# Surrogate-model predictions for materials that may not exist

ML-r2SCAN gives Fe solute in hcp Co at 800 K a free energy of segregation to grain boundaries of -0.13 eV.